{"formula": "V2AlNi3O9", "sg": "P-3m1", "xc": "ML-r2SCAN+U", "ε″ (interband, 0.75 eV)": 1.63}
{"formula": "Zn2Ni3Mo", "sg": "P4/mmm", "xc": "ML-DFT-r2SCAN", "650 nm reflectance [%]": 62.1}
{"formula": "Tl12Mn2MgI12Cl6", "sg": "P4/mnc", "xc": "ML-r2SCAN+rVV10", "pressure derivative of the band gap [meV/GPa]": -144}
{"formula": "ZrNa8Si7B8O32", "sg": "R3m", "xc": "ML-DFT-r2SCAN", "maximum longitudinal piezoelectric strain coefficient [pC/N]": 3.4}
{"formula": "TaRb3S3Se", "sg": "R3m", "xc": "ML-r2SCAN+rVV10 shifted to the HSE06 gap", "ideal solar cell efficiency η (thickness L = 0.5 μm, direct absorption) [%]": 0.7}
{"formula": "Cu2VCs2Te4", "sg": "P-1", "xc": "ML-DFT-HSE06", "estimated direct band gap [eV]": 0.91}
{"formula": "Y6Al2Te3CS3", "sg": "P-42m", "xc": "ML-DFT-r2SCAN", "bulk modulus −V(∂P/∂V) [GPa]": 73}
{"formula": "MnGePtO6", "sg": "P42nm", "case": "temperature: 300 K", "xc": "ML-r2SCAN+U", "lattice thermal diffusivity [mm²/s]": 9.2}